Calculated results with some random noise added

AlN in P63mc, Mn migration by the interstitial mechanism, wurtzite, charge +2, unpaired electrons: 5 by approximate HSE => migration barrier in the (0 0 1) plane 0.97 eV
SnO2 in P42/mnm, S migration by the interstitial mechanism, rutile, charge +2 by approximate r²SCAN => Em along [0 0 1] 1.31 eV
cobalt disilicide (CoSi2) in Fm-3m, diffusion of cobalt-site copper via cobalt vacancies, fluorite-type by approximate r²SCAN => three-dimensional migration energy 2.54 eV
germania (GeO2) in P3121, interstitial palladium diffusion, α-quartz, 2+ charge state by approximate r²SCAN => Em along [0 0 1] 1.05 eV